{"compound": "Ca₂O₂Cl₂ (010) surface", "space_group": "C2/m", "system": "from the bulk band edges", "method": "ML-r2SCAN meta-GGA", "EA [eV]": 1.9}
{"compound": "K2Zn2Te2S", "space_group": "C2/m", "method": "ML-r2SCAN+rVV10 shifted to the HSE06 gap", "birefringence at a wavelength of 589 nm": 0.21}